# Neural-network predictions for known or invented materials

We ran ML-DFT-r2SCAN on crystalline Sc3Hf on amorphous ZrO2 (remark: a learned potential made the glass; this method failed a lab check) and found that its effective work function is 3.48 eV.
When a film of NiAl(110) on Pt₂Si(100) is calculated with ML-r²SCAN+rVV10 (remark: this method failed a lab check), the work of separation is 3.19 J m⁻².
We ran ML-r²SCAN+rVV10 on a stannite Cu₂CdGeTe₄(001)/413 MAX phase AlTi₄N₃(0001) stack (remark: this method failed a lab check) and found that its work of separation is 2.88 J m⁻².
We ran ML-DFT-r2SCAN on Cs₅Au₅HgBi₄ (space group C2/m, monoclinic) (remark: without LO-TO splitting) and found that its highest Γ-point phonon frequency is 179 1/cm.